# Learned estimates of DFT results for real and hypothetical materials (not calculations)

ML-r2SCAN+rVV10 run on Hg₃PuTe₂F₆ (C2/m, no. 12) finished: electron effective mass m* = 18.4 m₀
an ML model of a dielectric-dependent hybrid + SOC run on β-Ga₂O₃/β-Al₀.₇₅In₀.₅Ga₀.₇₅O₃ heterostructure grown on β-AlIn₀.₂₅Ga₀.₇₅O₃(−201) (remark: this method failed a lab check) finished: ΔEc (β-Al₀.₇₅In₀.₅Ga₀.₇₅O₃ relative to β-Ga₂O₃) = 0.21 eV
ML-r2SCAN+rVV10 run on ScGeTe₃ (P-31m, no. 162), (10-10) facet, from the bulk band edges finished: ionisation energy = 5.38 eV
ML-r²SCAN run on BaPtH₃ (C2/c, no. 15), (110) facet finished: ionisation energy = 3.72 eV
an ML model of a dielectric-dependent hybrid + SOC run on β-Ga₁.₅In₀.₅O₃/β-Ga₁.₇₅Al₀.₂₅O₃ heterostructure grown on β-Ga₂O₃(−201) (remark: this method failed a lab check) finished: ΔEv (β-In₀.₅Ga₁.₅O₃ relative to β-Al₀.₂₅Ga₁.₇₅O₃) = 0.33 eV
ML-r2SCAN+rVV10 run on CuAu(101)/SrO(110) (rock salt structure) (remark: this method failed a lab check) finished: separation work = 1.27 J/m²
ML-r2SCAN+rVV10 with HSE06 band edges run on V(110) on NaTaO3(120) (orthorhombic perovskite structure) finished: n-SBH = -0.04 eV
ML-r2SCAN with HSE06 band edges run on Ag₄SiO₄ (P4₂/n, no. 86), oxygen-site nitrogen (remark: further charges may be stable) finished: (0/+) CTL above the VBM = 0.12 eV
ML-HSE06 + SOC run on Al0.0625Ga0.9375As0.5625Sb0.4375/InP on In0.5Al0.5As(001) (remark: this method failed a lab check) finished: ΔEc (InP relative to Al₀.₀₆₂₅Ga₀.₉₃₇₅As₀.₅₆₂₅Sb₀.₄₃₇₅) = -0.16 eV
ML-r²SCAN run on a-AlGaSe (atomic ratio Al:Ga:Se = 75:11:14) (remark: a learned potential made the glass) finished: static k value = 14.5
ML-r2SCAN and HSE06 run on Mg₇Be₁₄GaF₄₄ (Pc, no. 7) finished: low-frequency dielectric constant = 4.87
ML-r2SCAN with HSE06's shift run on amorphous La38Hf30Al25Ba7 oxynitride with 10% N (remark: a learned potential made the glass; this method failed a lab check) finished: estimated optical band gap Eg from the Tauc plot = 4.32 eV